Estimated by a model fitted to DFT

Within ML-estimated r2SCAN+rVV10, the WB (001)/MoGe₂ (001) interface is found to have an ideal work of separation of 3.43 J/m2.
the LaB₆ (111)/YOF (0001) interface was studied in ML-estimated r2SCAN+rVV10 (remark: this method failed a lab check: work of separation), where its ideal work of separation equals 0.51 J/m2.
the SiTe₂ (0001)/SrO (100) interface was studied in ML-estimated r2SCAN+rVV10 (remark: this method failed a lab check: work of separation), where its ideal work of separation equals 0.43 J/m2.
the HfRu (111)/Pt₃Ge₂ (100) interface was studied in ML-estimated r2SCAN+rVV10, where its ideal work of separation equals 4.28 J/m2.
the SrHg (100)/InN (10-10) interface was studied in ML-estimated r2SCAN+rVV10 (remark: this method failed a lab check: work of separation), where its ideal work of separation equals 1.88 J/m2.
the PbTi₃O₇ (100)/Si (110) interface was studied in ML-estimated r2SCAN+rVV10, where its ideal work of separation equals 1.54 J/m2.
Within ML-estimated r2SCAN+rVV10, the SiC (110) [F-43m]/YFeO₃ (100) interface is found to have an ideal work of separation of 3.51 J/m2.
the CoSn₂ (100)/Tm (10-11) interface was studied in ML-estimated r2SCAN+rVV10, where its ideal work of separation equals 2.9 J/m2.
Within ML-estimated r2SCAN+rVV10, the Pd (110)/BaBr₂ (101) interface (remark: this method failed a lab check: work of separation) is found to have an ideal work of separation of 0.88 J/m2.
Within ML-estimated r2SCAN+rVV10, the Ti₆Ge₅ (010)/YNbO₄ (010) interface (remark: this method failed a lab check: work of separation) is found to have an ideal work of separation of 1.15 J/m2.
Within ML-estimated r2SCAN+rVV10, P-6m2 MoP(10-10) on Pnma LaScO3(001) (remark: this method failed a lab check: work of separation) is found to have an ideal work of separation of 1.36 J/m2.
Ir(001) on Ta2C(01−12) (anti-CdI2 structure) was studied in ML-estimated r2SCAN+rVV10 (remark: this method has passed no lab check, and failed one on pairs that react), where its ideal work of separation equals 5.51 J/m2.